| formula | space group | system | theory | remark | result |
|---|---|---|---|---|---|
| HoGaO3 | Pnma | (121) surface, from the bulk band edges | ML-r2SCAN+U | 4f levels left out | E_vac − E_VBM 7.48 eV |
| melt-quenched amorphous (La2O3)0.655(TiO2)0.23(Nb2O5)0.115 | - | - | ML-r²SCAN | a learned potential made the glass | total dielectric constant (electronic + ionic) 25.2 |
| amorphous Nb64Si24Te12 oxide | - | - | ML-r2SCAN+rVV10 | a learned potential made the glass | ΔE_form -2.68 eV atom⁻¹ |
| NaCl-type gadolinium monotelluride | - | pair of Te_Gd and Gd_Te antisite defects, charge: 0 | ML-r2SCAN+rVV10 | - | energy required to interchange two atoms on nearby lattice sites 6.84 eV |
| BiOCl(001) (P4/nmm) covered by Hf3AlN(010) (Cmcm) | - | - | ML-r2SCAN+rVV10 | this method failed a lab check | work of separation 1.68 J/m^2 |
| rhombohedral SrCa2Sc4O9 | R32, no. 155 | - | ML-HSE | - | predicted energy gap 5.14 eV |
| monoclinic YMn9Si3 | C2/m, no. 12 | - | ML-r²SCAN | - | plasma energy 1.66 eV |
| melt-quenched amorphous Ge5Si31Te29Se35 | - | - | ML-HSE | a learned potential made the glass | predicted gap without tail states 2.19 eV |
| monoclinic ErCu9Bi3AsS10 | P21/c, no. 14 | - | ML-r²SCAN | - | mh* 1.40 m_e |
| amorphous Si71Cu15Cr14 oxide | - | - | ML-r2SCAN+rVV10 | a learned potential made the glass | density 2.76 g/cm³ |
| monoclinic Sr3Au3O | C2/m, no. 12 | - | ML-HSE | - | predicted energy gap 0.00 eV |
| Nb3Ir–a-SiO2 interface | - | - | ML-r²SCAN | a learned potential made the glass; this method failed a lab check | metal gate effective work function 3.98 eV |
| orthorhombic Na2TiO3 | Pca21, no. 29 | - | ML-r²SCAN | - | optical dielectric constant calculated with r2SCAN 2.87 |
| monoclinic PdPtSn2 | P21/m, no. 11 | - | ML-r²SCAN | - | plasma energy 5.78 eV |
| monolayer SnSe2 on Pb(110) | - | - | ML-r2SCAN+rVV10 with HSE06 band edges | this method failed a lab check | electron barrier height 0.05 eV |
| triclinic Na4MoO5 | P-1, no. 2 | (001) surface | ML-r²SCAN | - | surface energy 0.59 J/m^2 |
| rhombohedral AgTa7 | R-3m, no. 166 | - | ML-r²SCAN | - | predicted energy gap 0.00 eV |
| Zr2NbZn | P4/mmm | - | ML-r²SCAN | - | E_f -0.09 eV atom⁻¹ |
| Al4SiN3 | P63/mmc | - | ML-r²SCAN | - | plasma energy ħω_p (r2SCAN) 4.20 eV |
| Cu2IrF8 | C2/m | - | ML-HSE | - | electronic dielectric constant 2.98 |
| amorphous Co58P22N14Fe6 | - | - | ML-r²SCAN | a learned potential made the glass; the modulus is about 15% above a fully relaxed glass's | elastic modulus 163 GPa |
| tetragonal Sr2CaPN | P4/mmm, no. 123 | - | ML-r²SCAN | - | bulk elastic modulus 61 GPa |
| tetragonal Ag3CuIn4Te8 | P-4, no. 81 | - | ML-r2SCAN and r2SCAN+rVV10 | - | electronic dielectric constant 10.5 |
| Cr(110) on HfC(110) (rock salt structure) | - | - | ML-r2SCAN+rVV10 | this method failed a lab check | work of separation 4.64 J/m^2 |